Rough figures, taken from calculations and perturbed at random.

Based on approximate hybrid DFT (HSE06), the three-dimensional migration energy for vacancy-assisted diffusion of substitutional Fe on B sites in zinc-blende BAs (charge state -3, unpaired electrons: 1) (remark: If the spin changes on the way, to 3 unpaired electrons, the barrier in r2SCAN could be as low as 2.51 eV; In HSE06 the form with 3 unpaired electrons is 0.38 eV lower, and its own barrier is 2.86 eV; In r2SCAN, in the smaller cell, this record's own spin lies at only 2.30 eV at the highest saddle of the path with 3 unpaired electrons) is estimated at 3.2 eV.
In approximate r2SCAN+rVV10 with HSE06 band edges, the VBM of Mg2SiO4 relative to YN associated with Pnma Mg2SiO4(010) on Fm-3m YN(100) is about -3.5 eV.
For a BiBrTe/arsenene van der Waals heterostructure (remark: this method failed a lab check: barrier for holes), the VBM of arsenene relative to BiBrTe at the approximate r2SCAN+rVV10 with HSE06 band edges level of theory is about 0.87 eV.
Method: approximate DFT (r2SCAN); property: 2D migration barrier in the (0 0 1) plane; structure: Fe migration by the interstitial mechanism in SiC (P63mc, 4H, charge 0, unpaired electrons: 2); value: about 1.7 eV.
Based on approximate hybrid DFT (HSE06), the binding energy E_b (positive = bound) for neutral defects for the Sn-O pair (Sn_Ga–O_i) in InGaZnO4 (P2/m, ordered alloy phase) is estimated at 0.34 eV.
The predicted segregation energy from bulk Si0.5Ge0.5 for C in place of Ge or Si at the interface of Si0.5Ge0.5 on Si(001) (1.69×10¹⁴ per cm²) (remark: the alloy is an ordered stand-in), using approximate hybrid DFT (HSE06), is -0.1 eV.
In the approximate DFT (r2SCAN) description of He migration by the interstitial mechanism in SiGe (F-43m, ordered zinc-blende, charge 0), the three-dimensional migration energy is about 0.70 eV.
Method: approximate PBE0; property: binding energy E_b (positive = bound) for C_O^4+ + Hf_Zr^0 -> (C_O-Hf_Zr)^4+; structure: the C-Hf pair (C_O–Hf_Zr) in m-ZrO2 (remark: the host may rearrange around C_O(+4)); value: 0.06 eV.
For R-3m PdCoO2(01-15) on P42/mnm IrO2(110), the approximate r2SCAN+rVV10 ideal work of separation is 2.14 J/m².
The approximate DFT (r2SCAN) result for the segregation energy from bulk Si0.5Ge0.5 of Mg incorporated on Ge or Si sites at the boundary between the Si0.5Ge0.5 layer and the underlying Si(001) (1.69 × 10¹⁴ atoms per square centimeter) (remark: the alloy is an ordered stand-in) is 0.0 eV.
Our approximate r2SCAN+rVV10 with HSE06 band edges estimate of the VBM of PbI2 relative to GaGeTe for GaGeTe on PbI2 (remark: this method failed a lab check: barrier for holes) is about -1.2 eV.
In the case of Cl_i diffusion in bixbyite In2O3 (charge state -1), the three-dimensional migration energy from approximate hybrid DFT (HSE06) is 2.50 eV.
With the approximate PBE0 functional, the (0/-) charge transition level above the VBM for the Ta-vacancy pair (Ta_Hf–V_Zr) in ordered Hf0.5Zr0.5O2 (Pc, ordered alloy phase) (remark: the host may rearrange around Ta_Hf–v_Zr(0); Ta_Hf–v_Zr can rearrange into a lower defect) works out to about 2.51 eV.
Based on approximate DFT (r2SCAN), the segregation energy from bulk In0.5Ga0.5As for interstitial Cu at the In0.5Ga0.5As/InP(001) interface (0.72 × 10¹⁴ atoms per square centimeter) is estimated at about 0.0 eV.
According to approximate DFT (r2SCAN), the ΔE_m ([0 1 0] direction) for Pt migration by the interstitial mechanism in InGaZnO4 (P2/m, ordered crystalline, charge +2) equals 2.62 eV.
